Estimated by a model fitted to DFT

1. MgTa2O6 (101)/ZnCN2 (110) stack: ML-predicted r²SCAN+rVV10 work of separation W_sep 0.6 J/m^2
2. Cu (111)/Ti-terminated Ti2GaC (0001): ML-predicted r²SCAN+rVV10 (remark: this method has passed no lab check, and failed one on pairs that react) work of separation W_sep 4.17 J/m^2
3. TaN (10-10) [P-62m]/MgAu (110) stack: ML-predicted r²SCAN+rVV10 work of separation W_sep 2.73 J/m^2
4. R3c BiAlO3(11-20) on Pnma LaGaO3(100): ML-predicted r²SCAN+rVV10 work of separation W_sep 3.05 J/m^2
5. Mo (110)/CuAlSe2 (110) stack: ML-predicted r²SCAN+rVV10 (remark: this method failed a lab check: work of separation) work of separation W_sep 2.35 J/m^2
6. Cmce CoGe2(110) on Fm-3m Pt(110): ML-predicted r²SCAN+rVV10 work of separation W_sep 4.08 J/m^2
7. Pm-3n V3Sb(110) on I4/mmm Y2BiO2(101): ML-predicted r²SCAN+rVV10 work of separation W_sep 2.86 J/m^2
8. P63/mmc Pt2Si3(10-10) on Pm-3m ZrRh3(100): ML-predicted r²SCAN+rVV10 work of separation W_sep 4.3 J/m^2
9. GaAs (110)/CsCl (110) stack: ML-predicted r²SCAN+rVV10 work of separation W_sep 0.28 J/m^2
10. Fm-3m LaS(100) on Im-3m Na(110): ML-predicted r²SCAN+rVV10 work of separation W_sep 0.4 J/m^2
11. PbS (100)/ThOSe (001) stack: ML-predicted r²SCAN+rVV10 work of separation W_sep 0.69 J/m^2
12. Fm-3m Al(111) on P-3m1 BaMg2Sb2(0001): ML-predicted r²SCAN+rVV10 (remark: this method failed a lab check: work of separation) work of separation W_sep 0.86 J/m^2
13. Tl (0001)/MoB (110): ML-predicted r²SCAN+rVV10 (remark: this method has passed no lab check, and failed one on pairs that react) work of separation W_sep 1.58 J/m^2
14. Co2FeAl (110)/TaRu (111) stack: ML-predicted r²SCAN+rVV10 work of separation W_sep 4.41 J/m^2
15. LuIr2 (100)/SrNb4O6 (001) stack: ML-predicted r²SCAN+rVV10 work of separation W_sep 1.96 J/m^2
16. HgCdO2 (100)/FeSe2 (010) stack: ML-predicted r²SCAN+rVV10 work of separation W_sep 0.76 J/m^2
17. Nb5Si3 (110)/Ni (100) stack: ML-predicted r²SCAN+rVV10 work of separation W_sep 4.64 J/m^2
18. NaCl (100)/Pr2O2Se (01-11) stack: ML-predicted r²SCAN+rVV10 work of separation W_sep 0.52 J/m^2
19. MoSi2 (101)/RbHoSe2 (10-14) stack: ML-predicted r²SCAN+rVV10 (remark: this method failed a lab check: work of separation) work of separation W_sep 0.91 J/m^2
20. Pt3Si (11-1)/rhombohedral Al2O3 (0001) stack: ML-predicted r²SCAN+rVV10 (remark: this method failed a lab check: work of separation) work of separation W_sep 1.52 J/m^2
21. CuZn (110)/MoB (110): ML-predicted r²SCAN+rVV10 (remark: this method has passed no lab check, and failed one on pairs that react) work of separation W_sep 3.06 J/m^2
22. hexagonal Co (10-11)/LaBi (100) stack: ML-predicted r²SCAN+rVV10 work of separation W_sep 2.06 J/m^2
23. Fm-3m Na2Te(110) on Pnma SnS(100): ML-predicted r²SCAN+rVV10 work of separation W_sep 0.32 J/m^2
24. BeS (100)/Ag2BaSnS4 (001) stack: ML-predicted r²SCAN+rVV10 work of separation W_sep 1.13 J/m^2